Surrogate-model predictions

NdOCl(001) on trigonal La2O3(0001) by ML-estimated r²SCAN+rVV10 -> work of separation (WoS) 0.42 J/m^2
CrN(100) on BaCu2S2(001) by ML-estimated r²SCAN+rVV10 -> work of separation (WoS) 1.32 J/m^2
Mo(110) on a NbSi2(11−21) (C40 type) substrate by ML-estimated r²SCAN+rVV10 (remark: this method has passed no lab check, and failed one on pairs that react) -> interfacial cleavage energy 4.44 J/m^2
Pm-3m YPt3(111) on R-3c CaCO3(10-11) by ML-estimated r²SCAN+rVV10 (remark: this method failed a lab check: work of separation) -> work of separation (WoS) 0.9 J/m^2
Au(001) on a V-terminated V3Si(001) (A15 type) substrate by ML-estimated r²SCAN+rVV10 (remark: this method has passed no lab check, and failed one on pairs that react) -> interfacial cleavage energy 3.57 J/m^2
YGe3(010) on HgCdO2(11-1) by ML-estimated r²SCAN+rVV10 (remark: this method failed a lab check: work of separation) -> work of separation (WoS) 3.31 J/m^2
PdGa(110) on PtCoO2(0001) by ML-estimated r²SCAN+rVV10 -> work of separation (WoS) 4.84 J/m^2
RbAlF4(100) on MnPS3(001) by ML-estimated r²SCAN+rVV10 -> work of separation (WoS) 0.24 J/m^2
Pm-3m HfRu(110) on Cmcm Pd3Te2(021) by ML-estimated r²SCAN+rVV10 -> work of separation (WoS) 3.23 J/m^2
KNdTe2(0001) on GaS(0001) by ML-estimated r²SCAN+rVV10 -> work of separation (WoS) 0.23 J/m^2
Ru(10-11) on LaNi2(111) by ML-estimated r²SCAN+rVV10 -> work of separation (WoS) 3.57 J/m^2
P31c Ge3N4(10-10) on Pm-3m RbGeI3(110) by ML-estimated r²SCAN+rVV10 -> work of separation (WoS) 1.05 J/m^2